Estimates for ideal, clean interfaces

1. TmMg (110) [Pm3̄m] on NiSi₂ (111) [Fm3̄m]: ML-estimated r2SCAN+rVV10 ideal work of separation (W_sep) 2.97 J m⁻²
2. PdCoO₂ (0001) [R3̄m] on WN (101̄0) [P6̄m2]: ML-estimated r2SCAN+rVV10 ideal work of separation (W_sep) 3.46 J m⁻²
3. P4/nmm LaCuOSe(100) on Pm-3m ScF3(110): ML-estimated r2SCAN+rVV10 ideal work of separation (W_sep) 0.75 J m⁻²
4. CoB (001) [Pnma] on Pd₇Se₄ (110) [P2₁2₁2]: ML-estimated r2SCAN+rVV10 ideal work of separation (W_sep) 3.23 J m⁻²
5. Li (110)–rutile-type ZnF₂ (110) interface: ML-estimated r2SCAN+rVV10 (remark: this method failed a lab check: a work of adhesion's change between two substrates) separation work 2.31 J m⁻²
6. Im-3m W(100) on Pm-3m BaSnO3(100): ML-estimated r2SCAN+rVV10 (remark: this method failed a lab check: work of separation) ideal work of separation (W_sep) 3.23 J m⁻²
7. BiPO₄ (101̄0) [P3₁21] on OsSi (100) [P2₁3]: ML-estimated r2SCAN+rVV10 ideal work of separation (W_sep) 1.85 J m⁻²
8. TaRu (110) [P4/mmm] on ZrSe₂ (0001) [P3̄m1]: ML-estimated r2SCAN+rVV10 (remark: this method failed a lab check: work of separation) ideal work of separation (W_sep) 1.6 J m⁻²
9. Ru (101̄0) [P6₃/mmc] on TiB (001) [Pnma]: ML-estimated r2SCAN+rVV10 ideal work of separation (W_sep) 5.36 J m⁻²
10. CsPbF₃ (100) [Pm3̄m] on TmOI (001) [P4/nmm]: ML-estimated r2SCAN+rVV10 ideal work of separation (W_sep) 0.23 J m⁻²
11. F-43m SiC(110) on P-3m1 Ag2BaS2(0001): ML-estimated r2SCAN+rVV10 ideal work of separation (W_sep) 1.23 J m⁻²
12. P63/mcm Zr5Si3(10-10) on Pna21 CdP2(100): ML-estimated r2SCAN+rVV10 (remark: this method failed a lab check: work of separation) ideal work of separation (W_sep) 2.16 J m⁻²
13. P63/mmc WB2(0001) on Pmn21 WTe2(001): ML-estimated r2SCAN+rVV10 ideal work of separation (W_sep) 1.7 J m⁻²
14. YNi₂ (100) [Fd3̄m] on LaTe (100) [Fm3̄m]: ML-estimated r2SCAN+rVV10 ideal work of separation (W_sep) 1.68 J m⁻²
15. Zr₅Al₃C (0001) [P6₃/mcm] on TiRu (111) [Pm3̄m]: ML-estimated r2SCAN+rVV10 ideal work of separation (W_sep) 4.38 J m⁻²
16. P4/nmm ZrSiSe(001) on Pm-3m MgPd(110): ML-estimated r2SCAN+rVV10 ideal work of separation (W_sep) 0.99 J m⁻²